Machine-learning estimates, not calculations

Within estimated r2SCAN+rVV10, loellingite FeAs₂(001) covered by hexagonal FeSn(101̄0) (remark: this method failed a lab check: work of separation) is found to have a work of separation (WoS) of 1.91 J/m^2.

Im-3m Nb(111) on Fm-3m Al(100) was studied in estimated r2SCAN+rVV10, where its work of separation (WoS) equals 3.85 J/m^2.

cubic Rb₂S(111) covered by cubic CoSi(111) was studied in estimated r2SCAN+rVV10 (remark: this method failed a lab check: work of separation), where its work of separation (WoS) equals 0.57 J/m^2.

cubic BaSe(100) covered by tetragonal Nb₄N₅(001) was studied in estimated r2SCAN+rVV10 (remark: this method failed a lab check: work of separation), where its work of separation (WoS) equals 1.03 J/m^2.

rhombohedral MoS₂(0001) covered by orthorhombic KO(111) was studied in estimated r2SCAN+rVV10, where its work of separation (WoS) equals 0.34 J/m^2.

Within estimated r2SCAN+rVV10, body-centered cubic Ta(111) covered by hexagonal Hf₅Ge₃(0001) is found to have a work of separation (WoS) of 4.81 J/m^2.

Within estimated r2SCAN+rVV10, inverse perovskite Ti₃AlN(110) covered by orthorhombic ZrGe₂(010) is found to have a work of separation (WoS) of 3.94 J/m^2.

cubic SnF₃(100) covered by cubic FeRh(110) was studied in estimated r2SCAN+rVV10 (remark: this method failed a lab check: work of separation), where its work of separation (WoS) equals 0.6 J/m^2.

Pm-3m YMg(110) on P4/mmm MnPt(101) was studied in estimated r2SCAN+rVV10, where its work of separation (WoS) equals 2.95 J/m^2.

Within estimated r2SCAN+rVV10, Fm-3m Co(111) on Fm-3m Ba2MgWO6(111) (remark: this method failed a lab check: work of separation) is found to have a work of separation (WoS) of 0.83 J/m^2.

tetragonal Co₂B(101) covered by tetragonal Ta₂Si(101) was studied in estimated r2SCAN+rVV10, where its work of separation (WoS) equals 4.79 J/m^2.

Fm-3m HgF2(100) on F-43m ScPdSb(100) was studied in estimated r2SCAN+rVV10, where its work of separation (WoS) equals 2.68 J/m^2.

cubic AcH₂(111) covered by hexagonal SrAg₅(0001) was studied in estimated r2SCAN+rVV10, where its work of separation (WoS) equals 1.49 J/m^2.

Within estimated r2SCAN+rVV10, monoclinic HgCdO₂(111̄) covered by tetragonal Ta₄N₅(001) (remark: this method failed a lab check: work of separation) is found to have a work of separation (WoS) of 3.36 J/m^2.

trigonal V₆C₅(0001) covered by H-phase Ti₂AlN(0001) was studied in estimated r2SCAN+rVV10, where its work of separation (WoS) equals 6.86 J/m^2.

Within estimated r2SCAN+rVV10, orthorhombic Y₃TaO₇(010) covered by Co2Si-type Ni₂Ge(100) (remark: this method failed a lab check: work of separation) is found to have a work of separation (WoS) of 1.29 J/m^2.

Within estimated r2SCAN+rVV10, tetragonal PbClF(001) covered by orthorhombic CsPbBr₃(010) is found to have a work of separation (WoS) of 0.32 J/m^2.

tetragonal PtS(100) covered by tetragonal La₂O₂Te(101) was studied in estimated r2SCAN+rVV10, where its work of separation (WoS) equals 1.59 J/m^2.

tetragonal ZnP₂(001) covered by orthorhombic Sr₃P₄(110) was studied in estimated r2SCAN+rVV10, where its work of separation (WoS) equals 0.81 J/m^2.

Within estimated r2SCAN+rVV10, tetragonal Nb₃Si(100) covered by hexagonal Ti₃Se₄(101̄0) is found to have a work of separation (WoS) of 2.36 J/m^2.

Fm-3m VH2(111) on I4/mmm Pt2Si(100) was studied in estimated r2SCAN+rVV10, where its work of separation (WoS) equals 2.3 J/m^2.

Cmc21 BaZnF4(010) on Pnma ScAlO3(100) was studied in estimated r2SCAN+rVV10, where its work of separation (WoS) equals 1.02 J/m^2.

orthorhombic BaCO₃(001) covered by rhombohedral Ti₈C₅(0001) was studied in estimated r2SCAN+rVV10 (remark: this method failed a lab check: work of separation), where its work of separation (WoS) equals 1.2 J/m^2.

tetragonal Ti₅Se₄(110) covered by tetragonal TaMoN(001) was studied in estimated r2SCAN+rVV10, where its work of separation (WoS) equals 1.15 J/m^2.